# Predictions of a model fitted to DFT for possibly hypothetical materials

Formula & Space group & System & Theory & Remark & Result \\
\hline
a-Ta–Te–Se (15 at.% Ta, 38 at.% Te and 47 at.% Se) & - & - & ML-r2SCAN+D3 & a learned potential made the glass & energy of formation -0.21 eV atom⁻¹ \\
Mg6Nb3Zn2CrC12 & R-3m & - & ML-r2SCAN & without LO-TO splitting & highest optical phonon frequency at Γ 1091 1/cm \\
CoHf/amorphous HfSiO$_4$ gate stack & - & - & ML-r2SCAN & a learned potential made the glass; this method failed a lab check & effective work function (EWF) 3.98 eV \\
(121) perovskite CrYO$_3$ surface & - & - & ML-r2SCAN & - & ionisation energy 5.12 eV \\
Al6Co3Cu6Te3O28 & Cmmm & (120) surface & ML-r2SCAN+U & - & ionisation energy 6.15 eV \\
amorphous Ta59Ba41 oxide & - & - & ML-r2SCAN with HSE06's shift & a learned potential made the glass; this method failed a lab check & predicted Tauc gap 5.18 eV \\
Ta$_2$Co/GaN(0001) metal-semiconductor junction & - & - & ML-r2SCAN & - & specific interfacial energy 0.94 J/m2 \\
P6$_3$/mmc LaSeF(0001)/P-3m1 La$_2$O$_2$Se(0001) junction & - & - & ML-r2SCAN+rVV10 & this method failed a lab check & W$_{sep}$ 1.08 J/m2 \\
a-Ge–Si–Sb–Se–S (9 at.% Ge, 8 at.% Si, 16 at.% Sb, 51 at.% Se and 16 at.% S) & - & - & ML-r2SCAN+D3 & a learned potential made the glass & predicted energy gap excluding band tails 1.92 eV \\
C14H10Cl2O2Ta4 & P21/c & - & ML-r2SCAN+rVV10 & - & electron band mass 3.8 m_0 \\
Li3SbS3 & Pna21 & (100) surface, from the bulk band edges & ML-r2SCAN & - & ionisation energy 5.58 eV \\
(101) InRhYb surface & Pnma & - & ML-r2SCAN & - & E$_{vac}$ − E$_F$ 3.23 eV \\
amorphous SiO$_2$/HfO$_2$ gate stack with 50% Ce–50% Po oxide dipole layer & - & - & ML-r2SCAN & a learned potential made the glass; this method failed a lab check; the HfO2 is largely crystalline & threshold-voltage change (ΔV$_{TH}$) -0.709 V \\
orthorhombic SnSi(NbO$_4$)$_2$ & P2$_1$2$_1$2$_1$ & - & ML-r2SCAN & - & hole effective mass m$_h$* 4.7 m_0 \\
amorphous Ni–W–P alloy (55 at.% Ni, 34 at.% W and 11 at.% P) & - & - & ML-r2SCAN & a learned potential made the glass & formation energy E$_f$ 0.01 eV atom⁻¹ \\
ZnTa & Fd-3m & interchange of one Ta atom and one Zn atom, charge: 0 & ML-r2SCAN & - & formation energy of a pair of neighbouring anti-site defects 1.39 eV \\
single-layer WSSe (Se side down) supported on ZrC(100) & - & - & ML-r2SCAN+rVV10 & - & unrelaxed separation energy per unit area 0.48 J/m2 \\
BiPt$_6$Fe & Amm2 & - & ML-r2SCAN & - & bulk elastic modulus 194 GPa \\
Mo host with Ba solute at T = 600 K & - & - & ML-r2SCAN & - & free energy of grain boundary segregation -2.54 eV \\
two-layer Sb$_3$IrSe$_8$ slab & - & - & ML-r2SCAN+rVV10 & this method failed a lab check & work of separation W$_{sep}$ 0.334 J/m2 \\
W host with Ge solute at T = 850 K & - & - & ML-r2SCAN & - & free energy of grain boundary segregation -1.48 eV \\
(10-1) PaCa$_2$Rb$_3$S$_6$ surface & C2/m & - & an ML model of the study of adsorption in HSE06+D4 (starting from r2SCAN's structures) & - & HSE06-D4 adsorption energy of CO -0.57 eV \\
(001) V$_3$SrO$_8$ surface & P2$_1$/m & from the bulk band edges & ML-r2SCAN+U & - & ionisation energy 5.92 eV \\
a-Ga–Sb–P–Te (9 at.% Ga, 10 at.% Sb, 44 at.% P and 37 at.% Te) & - & - & ML-r2SCAN with HSE06's shift & a learned potential made the glass; this method failed a lab check & predicted Tauc gap 0.59 eV \\